LaMnPN (#44)
functional: ML-HSE06 hybrid DFT
predicted band-gap energy: 0.00 eV